crystal; symmetry; method; formation energy from the elements [eV per atom]
Li2CrVO4 (lithium chromium vanadium oxide); C2/m; ML-r²SCAN+U; -2.43